crystal  space group  system  theory  remark  result
ScNi4Si2  Pnnm, orthorhombic  (010)-oriented surface  ML-r2SCAN  -  work function Φ 4.11 eV
PbBa2Cl6  R-3m, rhombohedral  -  ML-r2SCAN  without LO-TO splitting  highest-frequency Γ mode without LO–TO splitting 207 cm^-1
Hf4CuSi4/GaN(000-1) metal-semiconductor junction  -  -  ML-r2SCAN  -  interfacial energy per unit area (γ_int) 0.20 J/m2
Nb4Ta17Ga4  Cm, monoclinic  -  ML-r2SCAN  -  G-modulus 61 GPa